Estimates, from a fitted model

ML-estimated static dielectric constant
P2$_1$/c ZnH$_{22}$C$_2$S$_2$Cl$_2$O$_{14}$ is 5.5
Na$_{0.812}$Cs$_{0.348}$In$_{1.18}$Sb$_{0.66}$O$_4$ is 11
Mg$_4$Fe$_6$O$_{13}$ is 14
CaB$_4$Sb$_2$O$_{12}$ is 8
ordered Zn$_{0.5}$Hg$_{0.5}$S is 13
Ge$_3$(AsO$_3$)$_4$ is 7.3
Co0.4Hg0.276Mg0.024Sr0.3MoO4 is 11
P6$_3$/m Sr$_2$As$_3$Pb$_3$FO$_{12}$ is 22
Cs$_2$Nb$_2$TeO$_8$ is 28
BaLi$_2$ZrO$_4$ is 14
Rb$_5$MgZr$_2$F$_{15}$ is 7.2
RbSeI5 is 9
Ca$_2$LaZrTaO$_8$ is 32
Ba$_{1.92}$Nd$_{0.038}$Y$_{0.002}$La$_{0.04}$MgGe$_2$O$_7$ is 9
Zr0.54Ti0.46PbO3 is 290
AgZr$_2$O$_5$ is 23
R-3m La1.2Sr2.7Nb0.06Ta0.94O7.31 is 29
Fm$\bar{3}$m ZnSe$_{0.95}$S$_{0.05}$ is 24
Si$_3$Cd$_3$Al$_2$P$_8$ is 11
BaNaVO$_4$ is 11
Pr$_2$YCoO$_6$ is 19
Mg4Nb2Se9 is 14
LiOC is 5.5
Ca$_{0.91}$Sr$_{0.09}$TiGeO$_5$ is 54